# A fitted model's guesses for known or invented materials (not simulated directly)

ML-r²SCAN+rVV10 run on I41/amd Zr9S2(001) on Pnma Nb2C(100) (remark: this method failed a lab check) finished: ideal work of separation (W_sep) = 4.41 J m-2
ML-HSE06 hybrid DFT run on BaCo2O4 in Pnma, interstitial Co (remark: further charges may be stable) finished: transition level ε(0/-) measured from the VBM = 2.67 eV
ML-r2SCAN meta-GGA run on (001) Mg₇Al₁₆N₃₂ surface in Cm finished: adsorption energy E_ads of S at the r2SCAN level = -0.90 eV
ML-r2SCAN meta-GGA run on amorphous Si96Sc4 oxynitride with 35% N (remark: a learned potential made the glass) finished: predicted energy gap including band tails = 3.28 eV
ML-r2SCAN meta-GGA run on LuTa₂C₃ in Immm finished: bulk modulus K = 267 GPa
ML-r²SCAN+rVV10 with HSE06 band edges run on rhombohedral Cs₂O (0001) on trigonal CaMg₂Sb₂ (0001), fit 2 finished: VBO (Cs₂O relative to CaMg₂Sb₂) = 0.59 eV
ML-r²SCAN+U run on Ni₂CoMoO₆ in C2/m finished: hole effective mass m_h* = 4.9 mₑ
ML-r²SCAN with HSE06's shift run on amorphous Co36Si35Hf29 oxide (remark: a learned potential made the glass; this method failed a lab check) finished: predicted Tauc-plot optical bandgap = 4.52 eV
ML-r2SCAN meta-GGA run on KBi(SO4)2 in P-1 finished: low-frequency dielectric constant = 16.1
ML-r²SCAN with HSE06 band edges run on PdAs₂/InAlAs₂ (001) interface (remark: this method failed a lab check) finished: barrier height Φ_Bn = 0.80 eV
ML-r²SCAN+rVV10 run on P42/mnm MgSb2O6(100) on I-42d CuGaSe2(110) (remark: this method failed a lab check) finished: ideal work of separation (W_sep) = 0.88 J m-2
ML-r2SCAN meta-GGA run on TaAl2Co7Ir3Rh3 in P4/mmm finished: plasma frequency ω_p = 3.54 eV